Surrogate-model predictions.

We ran ML-r2SCAN meta-GGA on Tl3NbO4 [P63] and found that its Young's modulus is 18.5 GPa.